Predictions of a model fitted to DFT for known or invented materials:

When monoclinic ordered CrGa$_{0.5}$Al$_{0.5}$Se$_2$ (P2$_1$/c) is calculated with ML-r²SCAN+SOC, the spin-splitting coefficient α$_{CB}$ is 0.0000 eV Å.
When orthorhombic BaMgZnAs$_2$ (Cmc2$_1$) is calculated with ML-r²SCAN+SOC, the spin-splitting coefficient α$_{CB}$ is 0.0940 eV Å.
When monoclinic La$_2$Te$_4$O$_{11}$ (C2/c) is calculated with ML-r²SCAN+SOC, the spin-splitting coefficient α$_{CB}$ is 0.0000 eV Å.
We ran ML-r²SCAN+SOC on monoclinic NiTaVO$_6$ (C2/m) and found that its spin-splitting coefficient α$_{CB}$ is 0.0000 eV Å.
We ran ML-r²SCAN+SOC on triclinic Zn(HF)$_2$(AsF$_6$)$_2$ (P$\bar{1}$) and found that its spin-splitting coefficient α$_{CB}$ is 0.0000 eV Å.
When orthorhombic BaMgSnSb2 (Cmc21) is calculated with ML-r²SCAN+SOC, the spin-splitting coefficient α$_{CB}$ is 0.5057 eV Å.
When cubic Dy$_2$Si$_2$O$_7$ (Fd$\bar{3}$m) is calculated with ML-r²SCAN+SOC, the spin-splitting coefficient α$_{CB}$ is 0.0000 eV Å.
We ran ML-r²SCAN+SOC on cubic K$_2$AgSbI$_6$ (Fm$\bar{3}$m) and found that its spin-splitting coefficient α$_{CB}$ is 0.0000 eV Å.
We ran ML-r²SCAN+SOC on monoclinic Si$_{10}$H$_6$N$_2$O$_4$S$_2$ (P2$_1$/c) and found that its spin-splitting coefficient α$_{CB}$ is 0.0000 eV Å.
When C6H8Cl2N2Ce (P2/c) is calculated with ML-r²SCAN+SOC, the spin-splitting coefficient α$_{CB}$ is 0.0000 eV Å.
When monoclinic C$_{10}$H$_9$Cl$_4$B$_3$Zn (P2$_1$/m) is calculated with ML-r²SCAN+SOC, the spin-splitting coefficient α$_{CB}$ is 0.0000 eV Å.
When cubic NiCd$_3$F$_8$ (Pm$\bar{3}$m) is calculated with ML-r²SCAN+SOC, the spin-splitting coefficient α$_{CB}$ is 0.0000 eV Å.